Estimated by a model fitted to DFT

Fm-3m Rh(111) on Fm-3m CsF(110) was studied in estimated r²SCAN+rVV10 (remark: this method failed a lab check: work of separation), where its work of separation W_sep equals 0.6 J m⁻². cubic CoSi2 (110) on top of D03-ordered Fe3Al (100) was studied in estimated r²SCAN+rVV10, where its work of separation W_sep equals 4 J m⁻². Within estimated r²SCAN+rVV10, Pm-3m PdCu3(100) on Fm-3m PbSe(110) (remark: this method failed a lab check: work of separation) is found to have a work of separation W_sep of 1.5 J m⁻². cubic FeRh (100) on top of tetragonal Mo2N (001) was studied in estimated r²SCAN+rVV10, where its work of separation W_sep equals 4.6 J m⁻². Within estimated r²SCAN+rVV10, MgB2 (10−11) with a V (110) overlayer (remark: this method has passed no lab check, and failed one on pairs that react) is found to have a work of separation W_sep of 4.4 J m⁻². hexagonal Nd (0001) on top of oP10-CrB4 (001) was studied in estimated r²SCAN+rVV10, where its work of separation W_sep equals 3.4 J m⁻². Within estimated r²SCAN+rVV10, orthorhombic MoP2 (010) on top of tetragonal Hf2Si (211) is found to have a work of separation W_sep of 3.1 J m⁻². Within estimated r²SCAN+rVV10, C2/c Pd5B2(100) on P42/mnm TaO2(101) is found to have a work of separation W_sep of 2.7 J m⁻². orthorhombic AlGaN2 (010) [wurtzite (10-10)] on top of cubic C (111) was studied in estimated r²SCAN+rVV10, where its work of separation W_sep equals 3.7 J m⁻². Within estimated r²SCAN+rVV10, Sc2Si2O7 (110) with a Nb (110) overlayer (remark: this method failed a lab check: a work of adhesion's change between two substrates) is found to have a work of separation W_sep of 1.5 J m⁻². hexagonal SrCuAs (10-10) on top of chalcopyrite MgGeAs2 (001) was studied in estimated r²SCAN+rVV10, where its work of separation W_sep equals 1.3 J m⁻². Within estimated r²SCAN+rVV10, P63/mmc Pt2B(0001) on Pm-3m LuMg(100) is found to have a work of separation W_sep of 4.5 J m⁻². Within estimated r²SCAN+rVV10, hexagonal C (0001) on top of chalcopyrite CuAlTe2 (110) (remark: this method failed a lab check: work of separation) is found to have a work of separation W_sep of 0.3 J m⁻². hexagonal HfB2 (0001) on top of hexagonal AlN (0001)A was studied in estimated r²SCAN+rVV10 (remark: this method failed a lab check: work of separation), where its work of separation W_sep equals 4.6 J m⁻². Within estimated r²SCAN+rVV10, SnO2 (100) with an Ag (001) overlayer (remark: this method failed a lab check: a work of adhesion's change between two substrates) is found to have a work of separation W_sep of 1 J m⁻². Within estimated r²SCAN+rVV10, body-centered cubic V (100) on top of orthorhombic perovskite NaMgF3 (001) (remark: this method failed a lab check: work of separation) is found to have a work of separation W_sep of 1 J m⁻².